(210) TlMoTcO7 surface in Pmn21
functional: ML-r2SCAN+U+rVV10
γ_surf: 0.32 J m⁻²

(11-21) ScRh6Ge4 surface in P-6m2
functional: ML-r²SCAN
γ_surf: 1.72 J m⁻²

AuGaSiF6 in P-421m, (100) surface
functional: ML-r²SCAN
γ_surf: 0.22 J m⁻²

(105) SrMn2Sb2 surface in I4/mmm
functional: ML-r²SCAN
γ_surf: 0.58 J m⁻²